Estimated by a model fitted to DFT

Formula  Space group  System  Functional  Result
zinc-blende GaP  F-43m  vacancy of Ga next to a vacancy of Ga  ML-HSE06  binding energy of the complex ((V_{Ga}–V_{Ga})^{-5} from V_{Ga}^{-3} + V_{Ga}^{-2}, positive means attraction) -1.47 eV
zinc-blende AsGa  -  pair made of a substitutional phosphorus impurity at the arsenic site and a substitutional germanium impurity at the gallium site  ML-predicted HSE06  binding energy of the complex (Fermi energy at the valence band edge, positive means attraction) -0.02 eV
anatase O2Ti  -  pair made of interstitial vanadium and interstitial chlorine  surrogate HSE06  binding energy of the complex ((Cl_{i}–vanadium_{i})^{+1} from Cl_{i}^{0} + vanadium_{i}^{+1}, positive means attraction) 0.39 eV
4H-CSi  No. 186  pair made of interstitial copper and a substitutional tellurium impurity at the silicon site  estimated HSE06  binding energy of the complex (Fermi energy at the valence band edge, positive means attraction) -0.87 eV
α-quartz SiO2  P3221  P on Si's site next to interstitial Na  ML-estimated HSE06  binding energy of the complex ((P_{Si}–Na_{i})^{+2} from P_{Si}^{+1} + Na_{i}^{+1}, positive means attraction) -1.29 eV
w-AlN  -  pair made of the nitrogen self-interstitial and a substitutional phosphorus impurity at the nitrogen site  estimated HSE06  binding energy of the complex ((P_{N}–N_{i})^{+2} from P_{N}^{+1} + N_{i}^{+1}, positive means attraction) 1.66 eV
beta-Ga2O3  No. 12  pair made of interstitial potassium and a substitutional tungsten impurity at the gallium site  surrogate HSE06  binding energy of the complex ((W_{Ga}–K_{i})^{+3} from W_{Ga}^{+2} + K_{i}^{+1}, positive means attraction) -0.7 eV
wurtzite GaN  -  pair made of interstitial nickel and a substitutional copper impurity at the gallium site  ML-estimated HSE06  binding energy of the complex ((Cu_{Ga}–Ni_{i})^{-1} from Cu_{Ga}^{-2} + Ni_{i}^{+1}, positive means attraction) 1.91 eV
monoclinic HfO2  -  pair made of a substitutional niobium impurity at the hafnium site and a substitutional niobium impurity at the hafnium site  ML-predicted HSE06  binding energy of the complex (Fermi energy at the conduction band edge, positive means attraction) -0.09 eV
hafnon (HfO4Si)  -  pair made of a vacancy on the silicon sublattice and a vacancy on the silicon sublattice  ML-predicted HSE06  binding energy of the complex ((V_{Si}–V_{Si})^{-1} from V_{Si}^{-1} + V_{Si}^{0}, positive means attraction) 1.23 eV
baddeleyite (O2Zr)  -  pair made of interstitial beryllium and a substitutional copper impurity at the zirconium site  estimated HSE06  binding energy of the complex ((Cu_{Zr}–Be_{i})^{-3} from Cu_{Zr}^{-3} + Be_{i}^{0}, positive means attraction) 1.15 eV
HfO4Zr  No. 7  pair made of the oxygen self-interstitial and a substitutional lanthanum impurity at the hafnium site, atomically ordered alloy  ML-HSE06  binding energy of the complex ((La_{Hf}–O_{i})^{-3} from La_{Hf}^{-1} + O_{i}^{-2}, positive means attraction) 0.35 eV
β-N4Si3  -  pair made of a substitutional zinc impurity at the silicon site and a substitutional beryllium impurity at the silicon site  ML-HSE06  binding energy of the complex ((Be_{Si}–Zn_{Si})^{0} from Be_{Si}^{0} + Zn_{Si}^{0}, positive means attraction) 0.93 eV
zinc-blende GeSi  No. 216  pair made of interstitial nitrogen and a substitutional boron impurity at the germanium site, atomically ordered alloy  estimated HSE06  binding energy of the complex ((B_{Ge}–N_{i})^{-2} from B_{Ge}^{-1} + N_{i}^{-1}, positive means attraction) 0.08 eV
α-Al2O3  -  pair made of interstitial cobalt and a substitutional bromine impurity at the oxygen site  ML-HSE06  binding energy of the complex ((Br_{O}–Co_{i})^{+2} from Br_{O}^{+1} + Co_{i}^{+1}, positive means attraction) -0.22 eV
cubic In2O3  -  pair made of a substitutional strontium impurity at the indium site and a substitutional calcium impurity at the indium site  ML-predicted HSE06  binding energy of the complex ((Ca_{In}–Sr_{In})^{+1} from Ca_{In}^{0} + Sr_{In}^{+1}, positive means attraction) 1.01 eV
α-quartz GeO2  -  pair made of a substitutional niobium impurity at the germanium site and a substitutional aluminum impurity at the germanium site  surrogate HSE06  binding energy of the complex (neutral defects, positive means attraction) 4.06 eV
GaInO4Zn  No. 10  pair made of a substitutional silicon impurity at the indium site and a substitutional hafnium impurity at the indium site, atomically ordered alloy  surrogate HSE06  binding energy of the complex (Fermi energy at the valence band edge, positive means attraction) -0.04 eV
C  No. 227  pair made of a vacancy and a substitutional boron impurity  surrogate HSE06  binding energy of the complex (neutral defects, positive means attraction) 3.88 eV
diamond cubic Si  Fd-3m  interstitial Na next to interstitial Na  estimated HSE06  binding energy of the complex ((Na_{i}–Na_{i})^{0} from Na_{i}^{+1} + Na_{i}^{+1} + 2 e⁻, positive means attraction) -0.03 eV
BN  F-43m  F on N's site next to Si on N's site  ML-HSE06  binding energy of the complex ((F_{N}–Si_{N})^{+3} from F_{N}^{+2} + Si_{N}^{+1}, positive means attraction) -0.82 eV
rutile O2Sn  -  pair made of a substitutional silicon impurity at the tin site and a substitutional carbon impurity at the oxygen site  surrogate HSE06  binding energy of the complex ((C_{O}–Si_{Sn})^{+6} from C_{O}^{+6} + Si_{Sn}^{0}, positive means attraction) 1.88 eV
rock-salt MgO  -  pair made of a substitutional zinc impurity at the magnesium site and oxygen on the magnesium site  surrogate HSE06  binding energy of the complex (neutral defects, positive means attraction) 0.61 eV
zinc-blende ZnSe  F-43m  F on Se's site next to Hf on Zn's site  estimated HSE06  binding energy of the complex ((F_{Se}–Hf_{Zn})^{+1} from F_{Se}^{+1} + Hf_{Zn}^{0}, positive means attraction) 1.15 eV